Within ML-r²SCAN on a learned potential's paths, Tm migration by the vacancy mechanism in LiTmZrSe4 in P4122 (charge: 1, path: the easiest) is found to have a migration barrier of 1.23 eV. A (121)-oriented surface of KAu3Sn3 in Pmmn, No. 59 was studied in an ML model of the study of adsorption in HSE06+D4 (starting from r²SCAN's structures), where its adsorption energy of CO by HSE06+D4 equals -0.51 eV. Within ML-HSE06 hybrid DFT, C8H16N2S4 in P21/c, No. 14 is found to have a predicted band gap of 4.32 eV. Within ML-r²SCAN+rVV10, Cd(0001) on LaInO3(010) (orthorhombic perovskite structure) (remark: this method failed a lab check) is found to have a work of separation of 1.78 J/m². Within ML-r2SCAN meta-GGA, Pd72PtSi23 in P1, No. 1 is found to have a phonon-limited resistivity at 300 K of 51 μΩ cm. A (001)-oriented surface of MgWMoN4 in P2/m, No. 10 was studied in ML-r2SCAN meta-GGA, where its surface energy equals 2.26 J/m². a-SiO2/a-HfO2 (In oxide layer) was studied in ML-r2SCAN meta-GGA (remark: a learned potential made the glass; this method failed a lab check; the HfO2 is largely crystalline), where its threshold shift equals -0.168 V. Within ML-r²SCAN+rVV10 with HSE06 band edges, a Mg-on-Al antisite defect (Mg(Al)) in KMg2AlSe4 in I-42m, No. 121 (remark: further charges may be stable) is found to have a transition level above valence band (0/-1) of 0.98 eV. Within ML-r²SCAN with hybrid band edges, amorphous Si0.6Sr0.4O1.6 on AlGaAs2 (remark: a learned potential made the glass; this method failed a lab check) is found to have an electron barrier of 1.85 eV. Pb7Si4Te11Ni2 in P-3m1, No. 164 was studied in ML-r²SCAN+rVV10, where its bulk modulus equals 38.4 GPa. Sr8V6O19 in Amm2, No. 38 was studied in ML-r2SCAN meta-GGA, where its predicted band gap equals 0.00 eV. Within ML-GW (G₀W₀@HSE06), AgGaO2 in P21/m is found to have a predicted band gap of 2.59 eV. Ca3Mg2In in P-3m1, No. 164 was studied in ML-r2SCAN meta-GGA, where its plasma frequency equals 4.12 eV. amorphous tin-germanium-phosphorus-sulfur (15 at.% Sn, 24 at.% Ge, 42 at.% P and 19 at.% S) was studied in ML-r²SCAN+rVV10 (remark: a learned potential made the glass), where its formation energy equals -0.07 eV/atom. the ScAl3C3(0001)/AlInN2(010) [wurtzite (10-10)] interface was studied in ML-r²SCAN+rVV10 with HSE06 band edges, where its valence offset (film less substrate) equals 2.09 eV. TaGaO4 in I41/amd, No. 141 was studied in ML-r2SCAN meta-GGA, where its static dielectric constant equals 23.6. La3PtCo2Ag3 in P-62m, No. 189 was studied in ML-r2SCAN meta-GGA, where its plasma frequency equals 2.36 eV. Within ML-r²SCAN+rVV10, the (001) surface of K6InGe9As2P9 in P-1 is found to have a surface energy of 0.37 J/m². Within ML-r²SCAN+rVV10 with HSE06 band edges, Cr2AlC(0001)/LaBr3(10-10) (remark: this method failed a lab check) is found to have an electron barrier of 1.30 eV. Within ML-r²SCAN+rVV10, Th13Te8S4O14 in P42/mmc, No. 131 is found to have an electron effective mass of 0.56 electron masses. CuAl2Sn2As5 in C2, No. 5 was studied in ML-r2SCAN meta-GGA, where its shear modulus equals 37.1 GPa. A (100)-oriented surface of silver hexafluoroantimonate in Fm-3m, No. 225 (from the bulk band edges) was studied in ML-r2SCAN meta-GGA, where its ionization energy equals 7.79 eV. An As-on-Ge antisite defect (As(Ge)) in zinc germanium arsenide in I-42d, No. 122 was studied in ML-HSE06 hybrid DFT (remark: further charges may be stable), where its transition level above valence band (+1/0) equals 0.89 eV. Within ML-r2SCAN meta-GGA, a (31-1)-oriented surface of Ba2SmMgN3 in Pc, No. 7 (remark: 4f levels left out) is found to have an ionization energy of 2.10 eV.